## orthorhombic TiOBr (titanium oxybromide) (space group Pmmn)
ML-r2SCAN+U results
K_0: 32 GPa

## NaScHf2S6 (space group C2/m)
ML-r2SCAN results
K_0: 31 GPa

## cubic Nb3VRu4 (space group Pm-3m)
ML-r2SCAN results
K_0: 249 GPa

## orthorhombic ScCoAl4 (space group Pmma)
ML-r2SCAN results
K_0: 110 GPa

## orthorhombic SrZn2Sn3As3Rh2 (space group Pmm2)
ML-r2SCAN results
K_0: 83 GPa

## TlInTeO6 (space group P321)
ML-r2SCAN results
K_0: 149 GPa

## orthorhombic ZnSiSn2PdO7 (space group Pmm2)
ML-r2SCAN results
K_0: 87 GPa

## cubic SnPtSi (space group F-43m)
ML-r2SCAN results
K_0: 127 GPa

## Na3GaS3 (space group C2/c)
ML-r2SCAN+rVV10 results
K_0: 29 GPa

## K2Tc(BO3)2 (space group R-3m)
ML-r2SCAN results
K_0: 86 GPa

## CrPt6Ga (space group P4/mmm)
ML-r2SCAN results
K_0: 239 GPa

## monoclinic SnBiHfO4Cl (space group P21/c)
ML-r2SCAN+rVV10 results
K_0: 56 GPa